Estimates, from a fitted model

Columns: ML-estimated band gap [eV]; ML-estimated volume per atom [Å³]
Ag0.15Li0.85SbSe2: 1.12 24
Hg0.2Zn0.8S [F-43m]: 2.51 21
Sr0.35La0.65Ti0.9Fe0.1O3: 1.92 12.4
Ho2 Te3: 0.95 33
InPdO0.08Se0.92: 0.70 20
Au4 Ge7 S16: 2.20 23
CuAl0.2In0.8Te2 [No. 122]: 1.16 29
Au4 Ge1 P4 Se12: 1.52 26
Ga5 Sb3 Sn1 Te1: 0.59 29
Ba1 Ho3 K3 Se8 Te1: 1.84 30
Ti0.06Pt0.94O: 1.01 12.2
Ag2In1.96Al0.04GeSe6: 1.56 26
Li2Ga2SnSe6: 2.27 25
F2 Na1: 3.39 12.5
Cs3 Na8 S6: 3.22 27
O3 Rh1 Y1: 1.83 11.3
Sb0.02P0.98: 0.44 20
Al6 Se7: 2.45 24
Cu3 S2 Se2 Si1: 1.71 18.9
Sr2Fe(RhO3)2: 1.01 12.5
Cs1 Sb1 Sr1 Te4: 0.97 40
H3SrMnN3: 1.76 10.8
Cl3 Cu4 P2: 2.04 18.4
Eu2 O1 S6 Si2 Zn1: 2.60 22